Approximate values: calculated results with some random noise added.

Density functional theory with approximate r2SCAN puts the free energy of segregation to grain boundaries for the Te impurity in W at T = 650 K at -2.38 eV.
For the Si impurity in Rh at T = 700 K, the free energy of segregation to grain boundaries expected from approximate r2SCAN is -1.06 eV.
For the K impurity in Co at T = 400 K, we find the approximate r2SCAN free energy of segregation to grain boundaries to be -2.52 eV.
Checked the approximate r2SCAN free energy of segregation to grain boundaries for the As impurity in Pt at T = 700 K and got about -0.45 eV.
Approximate r2SCAN predicts the free energy of segregation to grain boundaries for the Tc impurity in Al at T = 450 K to be -0.27 eV.
Question: For S in Pt at 850 K, what is the free energy of segregation to grain boundaries in approximate r2SCAN? Answer: about -1.1 eV.
Going by approximate r2SCAN, the free energy of segregation to grain boundaries for the Si impurity in Pd at T = 400 K should be about -1.42 eV.
The approximate r2SCAN functional places the free energy of segregation to grain boundaries for the La impurity in Pt at T = 900 K at about -1.1 eV.
The approximate r2SCAN result for the free energy of segregation to grain boundaries of the Fe impurity in Ru at T = 800 K is about -0.28 eV.
Applied to In in hcp Co at 600 K, approximate r2SCAN gives the free energy of segregation to grain boundaries as -0.65 eV.
For the Si impurity in Ag at T = 550 K, approximate r2SCAN gives the free energy of segregation to grain boundaries as about -0.51 eV.
Question: For the Sr impurity in Ru at T = 400 K, what is the free energy of segregation to grain boundaries in approximate r2SCAN? Answer: about -0.99 eV.
The approximate r2SCAN number for the free energy of segregation to grain boundaries of the Mg impurity in Pd at T = 650 K is about -0.07 eV.
Our approximate r2SCAN estimate of the free energy of segregation to grain boundaries for the Sn impurity in Co at T = 400 K is about -0.74 eV.
For Y in Mo at 550 K, the approximate r2SCAN free energy of segregation to grain boundaries is about -1.43 eV.
Approximate r2SCAN free energy of segregation to grain boundaries for the Mn impurity in Ta at T = 400 K: about -0.8 eV.
When Re in Ni at 450 K is treated with approximate r2SCAN, the free energy of segregation to grain boundaries is about 0.06 eV.
Density functional theory with approximate r2SCAN puts the free energy of segregation to grain boundaries for the B impurity in Pd at T = 450 K at about -0.4 eV.
